Estimates, from a fitted model

# ML-estimated minimum direct gap [electron volts]; ML-estimated band gap [electronvolts]; ML-estimated static dielectric constant; ML-estimated volume per atom [Å³/atom]
BiCuSe2 | 0.61 0.67 39 24.3
Ge0.99Cr0.01Te | 0.37 0.64 100 27.2
As3Ge3Ir | 1.11 0.83 23 19.22
BeSrBr4 | 6.33 6.23 6.5 29.9
Fe0.56Cr1.44S3 | 1.02 0.79 21 17.78
In4Cd4As2Se13 | 1.94 1.82 14 27.0
Ho2Cs3Cl9 (Pnma) | 6.66 6.81 7.2 32.2
Cs2AgBiBr1.22I4.78 (Fm-3m) | 2.06 1.97 13 41.9
Sr1.694Ba0.03H2.447Cl | 4.33 3.58 9 17.78
SeTe2 | 0.79 0.73 34 30.6
PbCu2P2S6 | 2.34 2.08 14 20.7
terbium(III) telluride (Fddd) | 0.79 0.94 19 33.0
IrGe3In3 (Cm) | 0.56 0.38 30 21.1
aluminum monoselenide (Fm-3m) | 2.58 1.82 20 20.5
indium monoxide (Pnnm) | 2.28 1.82 11 17.46
Al1.26Sc0.74O3 | 6.31 6.19 12 9.91
Mg3Sc0.04Sb1.99Te0.01 | 1.53 0.86 28 26.2
Bi3IO10PrRb9 | 3.66 3.01 10 25.0
Ge0.99In0.01 | 0.77 0.72 17 23.0
Bi4BeS7 (Cm) | 1.46 1.12 60 23.9
CsSrAsS4 | 3.06 2.87 9 29.1
Ba3GeF8 | 7.43 6.19 10 17.66
Mg2Os2O7 | 0.34 0.16 20 10.74
MgCu3Ti4O12 (Im-3) | 2.24 1.73 120 9.82
Co2SN2O3 | 3.27 3.10 6.0 13.64
ZrSrSe2S | 1.36 1.52 45 25.2
BiCuS2Br | 1.12 0.95 26 23.1
K3Ta1.9O0.1S11 | 2.39 2.19 9 25.4
SnCa3S | 0.84 0.81 22 27.8
TmCuEuO3 | 1.95 2.07 15 14.50
Er2As2O7 | 5.58 4.93 10 13.42
Sn2.88C0.12N4 | 2.09 1.81 18 13.04